At the ML-r²SCAN level, LaYb2B2Pd2C4 [P2] shows a resistivity–mean free path product along the best axis of 25.6 ×10⁻¹⁶ Ω m².
According to ML-r²SCAN, Pd₂SnSe₃ [P3̄m1, #164] has a resistivity–mean free path product along the best axis of 18.3 ×10⁻¹⁶ Ω m².
According to ML-r²SCAN, Fe5In2Bi [I4/mcm] has a resistivity–mean free path product along the best axis of 16.2 ×10⁻¹⁶ Ω m².
According to ML-r²SCAN, Ti2SnN [R-3m] has a resistivity–mean free path product along the best axis of 8.0 ×10⁻¹⁶ Ω m².
At the ML-r²SCAN level, ZrGaAl [Cmmm, #65] shows a resistivity–mean free path product along the best axis of 15.5 ×10⁻¹⁶ Ω m².
According to ML-r²SCAN, Pd₂Ir₂Be [Cmmm, #65] has a resistivity–mean free path product along the best axis of 5.33 ×10⁻¹⁶ Ω m².
According to ML-r²SCAN, Ca₂HgZn₆ [Cmc2₁, #36] has a resistivity–mean free path product along the best axis of 12.1 ×10⁻¹⁶ Ω m².
At the ML-r²SCAN level, CaCoPdPt₂Rh₃C₂ [P3m1, #156] shows a resistivity–mean free path product along the best axis of 10.9 ×10⁻¹⁶ Ω m².
According to ML-r2SCAN+rVV10, Ca₂PtSb₂ [C2/m, #12] has a resistivity–mean free path product along the best axis of 22.7 ×10⁻¹⁶ Ω m².
At the ML-r²SCAN level, Sr₂Mg₆In₃ [R3̄, #148] shows a resistivity–mean free path product along the best axis of 21.2 ×10⁻¹⁶ Ω m².
According to ML-r²SCAN, La₁₀Al₆Co₆Pd₄Rh₄C₅ [Cm, #8] has a resistivity–mean free path product along the best axis of 28.6 ×10⁻¹⁶ Ω m².
At the ML-r²SCAN level, Ti₆SiBC [Cmcm, #63] shows a resistivity–mean free path product along the best axis of 12.4 ×10⁻¹⁶ Ω m².
At the ML-r²SCAN level, Pd₂BiGe [P2₁/m, #11] shows a resistivity–mean free path product along the best axis of 11.9 ×10⁻¹⁶ Ω m².
According to ML-r²SCAN, Mo₂Rh₆Ir [C2/m, #12] has a resistivity–mean free path product along the best axis of 8.6 ×10⁻¹⁶ Ω m².
At the ML-r²SCAN level, Ba₂Pt₂Pd [Immm, #71] shows a resistivity–mean free path product along the best axis of 36.7 ×10⁻¹⁶ Ω m².
According to ML-r²SCAN, LaCd15 [P-6m2] has a resistivity–mean free path product along the best axis of 18.3 ×10⁻¹⁶ Ω m².